Machine-learning estimates, not calculations

P-43m copper niobium selenide (110)/F-43m zinc selenide (110) junction
functional: estimated r2SCAN+rVV10
work of separation W_sep: 0.69 J/m²

Pnnm tetraindium triselenide (010)/F-43m beryllium telluride (100) junction
functional: estimated r2SCAN+rVV10
work of separation W_sep: 0.4 J/m²

Fm-3m KI(110) on P2/c MgWO4(010)
functional: estimated r2SCAN+rVV10
work of separation W_sep: 0.31 J/m²

Fdd2 Y3Ge5(010)/P63/mmc osmium(10-11) junction
functional: estimated r2SCAN+rVV10
work of separation W_sep: 3.78 J/m²